Rough figures, taken from calculations and perturbed at random

zinc-blende GaP in F-43m, Cd on Ga's site next to a vacancy of P; approximate HSE06 hybrid DFT; transition level above valence band (+2/0) 0.2 eV
wurtzite gallium nitride in P6_3mc, #186, (Be_Ga + Sc_Ga) complex; approximate HSE06 hybrid DFT; binding energy (positive if they attract) (Fermi level at mid-gap) 0.45 eV
fcc copper, diffusion of copper-site zinc via copper vacancies; approximate r2SCAN meta-GGA; migration barrier (in all three dimensions) 0.34 eV
cubic zinc sulfide, (Ag_Zn + H_i) complex; approximate HSE06 hybrid DFT; binding energy (positive if they attract) (between neutral defects) 3.18 eV
bixbyite indium oxide, diffusion of indium-site yttrium via indium vacancies, -3 charge state; approximate r2SCAN meta-GGA; migration barrier (in all three dimensions) 1.96 eV
4H-silicon carbide, (F_C + v_C) complex; approximate HSE06 hybrid DFT; binding energy (positive if they attract) (F_C(+1) + v_C(-1) → F_C–v_C(0)) 1.84 eV
MgO in Fm-3m, N on O's site; approximate HSE06 hybrid DFT (remark: N_O(+4) may not be converged); transition level above valence band (+4/+3) 0.08 eV
baddeleyite-type hafnium oxide, (Ca_Hf + Ti_Hf) complex; approximate HSE06 hybrid DFT (remark: the host may rearrange around Ca_Hf–Ti_Hf(0); the host may rearrange around Ca_Hf(0)); binding energy (positive if they attract) (Ca_Hf(0) + Ti_Hf(0) → Ca_Hf–Ti_Hf(0)) 0.57 eV